Estimates for ideal, clean interfaces

Within ML-predicted r2SCAN+rVV10, P3121 BeF2(10-10) on Fmmm Cs2P3(001) is found to have a work of separation of 0.58 J/m².
Zr5Si3 (10-10) (P6_3/mcm) on YPt2 (100) (Fd-3m) was studied in ML-predicted r2SCAN+rVV10, where its work of separation equals 3.41 J/m².
CuBS2 (101) (I-42d) on Bi12GeO20 (100) (I23) was studied in ML-predicted r2SCAN+rVV10, where its work of separation equals 0.78 J/m².
Within ML-predicted r2SCAN+rVV10, MgBe2N2 (0001) (P-3m1) on aluminum antimonide (111)B (F-43m) is found to have a work of separation of 0.69 J/m².
Pt(111) on MoN-ended MoN(11−20) (δ-MoN structure) was studied in ML-predicted r2SCAN+rVV10 (remark: this method has passed no lab check, and failed one on pairs that react), where its work of separation equals 3.62 J/m².
P6/mmm NdGa2(0001) on P63/mmc Tl(0001) was studied in ML-predicted r2SCAN+rVV10, where its work of separation equals 1.66 J/m².
Within ML-predicted r2SCAN+rVV10, zinc tin arsenide (100) (I-42d) on Bi2OS2 (001) (P4/nmm) is found to have a work of separation of 0.53 J/m².
the osmium (0001)/yttrium tantalate (010) (M′-fergusonite structure) interface was studied in ML-predicted r2SCAN+rVV10 (remark: this method failed a lab check: a work of adhesion's change between two substrates), where its work of separation equals 0.88 J/m².
zirconium diboride (10-11) (P6/mmm) on tungsten disulfide (0001) (P6_3/mmc) was studied in ML-predicted r2SCAN+rVV10 (remark: this method failed a lab check: work of separation), where its work of separation equals 0.65 J/m².
Pt3Te4 (0001) (R-3m) on magnesium tungstate (010) (P2/c) was studied in ML-predicted r2SCAN+rVV10 (remark: this method failed a lab check: work of separation), where its work of separation equals 0.32 J/m².
Within ML-predicted r2SCAN+rVV10, BaAg2 (011) (Imma) on Pt2Ge (11-21) (P-62m) is found to have a work of separation of 1.93 J/m².
tantalum monoboride (001) (Cmcm) on CaAgAs (10-10) (P-62m) was studied in ML-predicted r2SCAN+rVV10 (remark: this method failed a lab check: work of separation), where its work of separation equals 2.35 J/m².
trimolybdenum silicide (100) (Pm-3n) on LaZn5 (11-21) (P6/mmm) was studied in ML-predicted r2SCAN+rVV10, where its work of separation equals 3.81 J/m².
Within ML-predicted r2SCAN+rVV10, the nickel monoaluminide (110)/hafnium disilicide (111) (C49 structure) interface (remark: this method has passed no lab check, and failed one on pairs that react) is found to have a work of separation of 2.61 J/m².
I4/mmm ZrAl3(001) on I-42m Ag2ZnSnS4(001) was studied in ML-predicted r2SCAN+rVV10 (remark: this method failed a lab check: work of separation), where its work of separation equals 1.51 J/m².
Within ML-predicted r2SCAN+rVV10, magnesium silicide (111) (Fm-3m) on boron nitride (0001) (P6_3/mmc) is found to have a work of separation of 0.37 J/m².